ML-HSE06 gives Sr15Sn8PdO24 (space group C2) a predicted electronic band gap of 1.62 eV.
ML-HSE06 gives K2Na2TlBrCl6 (space group R3) a predicted electronic band gap of 3.25 eV.
ML-HSE06 gives HfMgO4 (space group I41md, no. 109) a predicted electronic band gap of 4.97 eV.
ML-HSE06 gives TlSn2Bi3S2O7 (space group P-1, no. 2) a predicted electronic band gap of 1.98 eV.
ML-HSE06 predicts that HfMoO5 (space group C2/c) has a predicted electronic band gap of 3.61 eV.
ML-PBE0 gives Ge2AsPCl2 (space group P21) a predicted electronic band gap of 2.94 eV.
ML-HSE06 gives Ca5Zr10Al5Bi2Sb (space group R3m, no. 160) a predicted electronic band gap of 0.00 eV.
ML-HSE06 predicts that CaMg2Al3In3O12 (space group P1, no. 1) has a predicted electronic band gap of 4.23 eV.
ML-HSE06 gives Sc2(SO3)3 (space group P-1, no. 2) a predicted electronic band gap of 4.95 eV.
ML-HSE06 gives ZnIn2CrF6 (space group I4/mmm) a predicted electronic band gap of 2.29 eV.
ML-HSE06 predicts that TlScO3 (space group P63/mmc) has a predicted electronic band gap of 2.40 eV.
ML-HSE06+D3 predicts that Pr5O2NSe4 (space group P21/m, no. 11) (remark: 4f levels left out) has a predicted electronic band gap of 2.27 eV.
ML-HSE06 gives sodium thioantimonate(III) (Na3SbS3) (space group P213, no. 198) a predicted electronic band gap of 3.35 eV.
ML-HSE06 predicts that RbAlSi7As2 (space group P21/c, no. 14) has a predicted electronic band gap of 1.08 eV.
ML-HSE06 gives Mg3BiAs2P (space group P21/c, no. 14) a predicted electronic band gap of 0.98 eV.
ML-HSE06 gives calcium zirconium oxide (CaZrO3) (space group P-1, no. 2) a predicted electronic band gap of 5.71 eV.
ML-HSE06 predicts that YIn8Al7As16 (space group I-42m, no. 121) has a predicted electronic band gap of 1.50 eV.
ML-GW (G₀W₀@r2SCAN) gives Na2PdH4 (space group I4/mmm, no. 139) a predicted electronic band gap of 4.45 eV.
ML-HSE06 gives Mg8Al8In3WF46 (space group C2, no. 5) a predicted electronic band gap of 2.63 eV.
ML-HSE06 gives SmSc5Sb6 (space group C2/m, no. 12) (remark: 4f levels left out) a predicted electronic band gap of 0.00 eV.
ML-QSGW predicts that CdAlGeAs3 (space group P-4) has a predicted electronic band gap of 1.28 eV.
ML-HSE06 gives Zr2GeO6 (space group Ccce, no. 68) a predicted electronic band gap of 4.96 eV.
ML-HSE06 gives LaZrSbPtO8 (space group P-31c, no. 163) a predicted electronic band gap of 4.19 eV.
ML-HSE06 predicts that Sr6Se5S (space group C2/m, no. 12) has a predicted electronic band gap of 3.09 eV.